Surrogate-model predictions

When a P-3m1 Ta<sub>2</sub>C(10-10)/I4/mmm La<sub>2</sub>BiO<sub>2</sub>(101) stack is calculated with ML-estimated r2SCAN+rVV10, the W<sub>sep</sub> is 2.4 J/m2. When La(111) on TiB(210) (FeB structure) is calculated with ML-estimated r2SCAN+rVV10 (remark: this method has passed no lab check, and failed one on pairs that react), the W<sub>sep</sub> is 2.7 J/m2. When Fm-3m LaSe(100) on P63/mmc Tm(0001) is calculated with ML-estimated r2SCAN+rVV10, the W<sub>sep</sub> is 1.6 J/m2. When a R-3m KTbS<sub>2</sub>(0001)/Pnma LaAsTe(100) stack is calculated with ML-estimated r2SCAN+rVV10, the W<sub>sep</sub> is 1.1 J/m2. When P-31c Ti6O(0001) on Pm-3m TbHg(111) is calculated with ML-estimated r2SCAN+rVV10, the W<sub>sep</sub> is 3.1 J/m2. We ran ML-estimated r2SCAN+rVV10 on Pnma Sr2Sn(001) on I-42d MgSiAs2(110) and found that its W<sub>sep</sub> is 1.1 J/m2. We ran ML-estimated r2SCAN+rVV10 on an Im-3m W(100)/Fm-3m Rb<sub>2</sub>PbCl<sub>6</sub>(100) stack (remark: this method failed a lab check: work of separation) and found that its W<sub>sep</sub> is 1.4 J/m2. When a Pm-3m CsAu(110)/Cmc2<sub>1</sub> BaMgF<sub>4</sub>(010) stack is calculated with ML-estimated r2SCAN+rVV10, the W<sub>sep</sub> is 0.6 J/m2.